Estimated by a model fitted to DFT

alpha-quartz GeO2, silver atom occupying a germanium site paired with a P_Ge substitution by ML-predicted HSE06 → fixed-charge binding energy (q = +2) 0.13 eV
β-Si3N4 in P63/m, Te_N-C_i complex by ML-estimated HSE06 → binding energy (attraction positive) for Te_N(+1) + C_i(+2) → Te_N–C_i(+3) -0.74 eV
InGaZnO4 in P2/m, Ga in place of one O atom next to a missing Zn atom, an ordered alloy by ML-predicted HSE06 → binding energy (positive if they attract) (between neutral defects) 5.38 eV
zinc-blende SiGe in F-43m, Bi-on-Ge substitution as a nearest neighbour of interstitial C, an ordered alloy by ML-HSE06 → E_B (neutral) 0.87 eV
bixbyite Sc2O3, Al on the Sc site next to an In atom occupying a Sc site by ML-HSE06 → stabilization energy of the pair in Al_Sc(0) + In_Sc(-2) → Al_Sc–In_Sc(-2) 0.36 eV
zircon, ZrSiO4, P-on-Si substitution and the Ge-on-Si substitution side by side by ML-HSE06 → binding energy of the pair in charge state +1 0.02 eV
β-Ga2O3, Mo_Ga substitutional defect as a nearest neighbour of C occupying one O site by estimated HSE06 → neutral complex dissociation energy 0.9 eV
Ge-I, interstitial Li as a nearest neighbour of a single As atom replacing Ge by ML-predicted HSE06 → binding energy (positive if they attract) (between neutral defects) 0.05 eV
monoclinic ZrO2 in P21/c, one Fe atom in an interstitial position directly beside interstitial F by ML-predicted HSE06 → pair binding energy at total charge +2 1 eV
zinc-blende ZnS, Zn vacancy beside Mo at a Zn site by surrogate HSE06 → fixed-charge binding energy (q = -2) 0.2 eV
monoclinic HfO2 in P21/c, molybdenum on the hafnium site paired with niobium on the hafnium site by ML-HSE06 → reaction energy gain for Mo_Hf(0) + Nb_Hf(0) → Mo_Hf–Nb_Hf(0) 0.05 eV
wurtzite GaN in P63mc, Hf on Ga's site next to Y on Ga's site by estimated HSE06 → binding energy (attraction positive) for Hf_Ga(+1) + Y_Ga(0) → Hf_Ga–Y_Ga(+1) 0.07 eV